ML estimates for real and hypothetical materials (not first-principles results).

We ran ML-r²SCAN+rVV10 on a (40-1)-oriented surface of Ge2TeSe2 (C2/m) and found that its surface energy is 0.20 J m-2.
When melt-quenched amorphous (Al2O3)0.379(ZrO2)0.345(TiO2)0.276 is calculated with ML-r²SCAN with HSE06's shift (remark: a learned potential made the glass; this method failed a lab check), the estimated Tauc bandgap E_g is 4.40 eV.